Surrogate-model predictions

With ML-predicted r²SCAN+rVV10, we obtain for tetragonal SrAu2O4(110) on an orthorhombic CsO(011) substrate a work of separation of 0.73 J m⁻².
Calculations on orthorhombic CuTe(001) on a hexagonal NbGe2(10-10) substrate with ML-predicted r²SCAN+rVV10 yield a work of separation of 1.18 J m⁻².
Calculations on tetragonal Mo2B(001) on a cubic YIr2(100) substrate with ML-predicted r²SCAN+rVV10 yield a work of separation of 4.81 J m⁻².
Calculations on tetragonal Ba3In2O6(001) on an orthorhombic InBr(010) substrate with ML-predicted r²SCAN+rVV10 yield a work of separation of 0.45 J m⁻².
With ML-predicted r²SCAN+rVV10, we obtain for P63/mmc Zr(0001) on P63/mmc BaAgSb(0001) (remark: this method failed a lab check: work of separation) a work of separation of 0.72 J m⁻².
Calculations on P-1 Te3SeO8(001) on P-31m Li2ZrF6(10-11) with ML-predicted r²SCAN+rVV10 yield a work of separation of 0.41 J m⁻².
Calculations on tetragonal In(101) on a cubic Ca(100) substrate with ML-predicted r²SCAN+rVV10 yield a work of separation of 1.55 J m⁻².
With ML-predicted r²SCAN+rVV10, we obtain for tetragonal TiAl3(001) on a tetragonal CaMoO4(001) substrate (remark: this method failed a lab check: work of separation) a work of separation of 1.67 J m⁻².
Calculations on cubic YH2(110) on a monoclinic GdTaO4(001) substrate with ML-predicted r²SCAN+rVV10 (remark: this method failed a lab check: work of separation) yield a work of separation of 1.62 J m⁻².
With ML-predicted r²SCAN+rVV10, we obtain for cubic NbN(100) on an orthorhombic V6Si5(110) substrate a work of separation of 2.69 J m⁻².
With ML-predicted r²SCAN+rVV10, we obtain for cubic Au(111) on a hexagonal Lu(0001) substrate a work of separation of 3.97 J m⁻².
With ML-predicted r²SCAN+rVV10, we obtain for P63/mmc Tm(0001) on F-43m ScNiSb(110) (remark: this method failed a lab check: work of separation) a work of separation of 2.69 J m⁻².
Calculations on tetragonal SnO2(110) on a rhombohedral Y6WO12(01-12) substrate with ML-predicted r²SCAN+rVV10 yield a work of separation of 1.42 J m⁻².
With ML-predicted r²SCAN+rVV10, we obtain for Cmcm ScGe(111) on Cmcm ZrSi2(010) a work of separation of 2.38 J m⁻².
Calculations on hexagonal NbB2(10-11) on a tetragonal AgAlTe2(110) substrate with ML-predicted r²SCAN+rVV10 (remark: this method failed a lab check: work of separation) yield a work of separation of 0.97 J m⁻².
With ML-predicted r²SCAN+rVV10, we obtain for hexagonal Ta2GaC(0001) on a tetragonal Zr2Si(211) substrate a work of separation of 4.43 J m⁻².
Calculations on I4/mcm Hf2Ge(101) on Im-3m Ta(100) with ML-predicted r²SCAN+rVV10 yield a work of separation of 3.96 J m⁻².
With ML-predicted r²SCAN+rVV10, we obtain for a Sr(001) coating on LaAlO3(10−14) (remark: this method failed a lab check: a work of adhesion's change between two substrates) a work of separation of 0.99 J m⁻².
Calculations on cubic Mo(100) on a cubic YB12(110) substrate with ML-predicted r²SCAN+rVV10 yield a work of separation of 5.11 J m⁻².
With ML-predicted r²SCAN+rVV10, we obtain for Fm-3m TiN(100) on Fm-3m NaBr(100) (remark: this method failed a lab check: work of separation) a work of separation of 0.42 J m⁻².
With ML-predicted r²SCAN+rVV10, we obtain for tetragonal W5Si3(110) on a cubic KH(110) substrate (remark: this method failed a lab check: work of separation) a work of separation of 1.2 J m⁻².
With ML-predicted r²SCAN+rVV10, we obtain for hexagonal NiAs(10-10) on a cubic HfRu(110) substrate a work of separation of 2.93 J m⁻².
With ML-predicted r²SCAN+rVV10, we obtain for Fm-3m LuS(100) on I4/mmm Bi2O2Se(101) (remark: this method failed a lab check: work of separation) a work of separation of 1.62 J m⁻².
Calculations on Pm-3m SrMg(100) on P-6m2 LiPd(0001) with ML-predicted r²SCAN+rVV10 yield a work of separation of 2.56 J m⁻².